# Learned estimates of DFT results

tetragonal Ag3Au7Ge6SiSr5 in P-4m2, tetragonal
functional: ML-r²SCAN
predicted E_g: 0.00 eV